# Surrogate-model predictions for known or invented materials

With ML-r²SCAN, we obtain for V5W4Rh (space group P4/mmm) a bulk modulus B of 257 GPa.
Calculations on a ZrOs/Si(110) Schottky junction with ML-r2SCAN with HSE06 band edges (remark: this method failed a lab check) yield an n-type barrier height of 0.31 eV.